# Surrogate-model predictions for possibly hypothetical materials

AgAuF4 (I4/mcm, No. 140), Vac_Ag; ML-r2SCAN with HSE06 band edges (remark: further charges may be stable); (0/-1) acceptor level above the valence band 0.83 eV
Ba3Na2S4 (C2/m, No. 12); ML-r2SCAN+rVV10 (remark: without LO-TO splitting); highest phonon wavenumber at q = 0 (without LO–TO splitting) 264 1/cm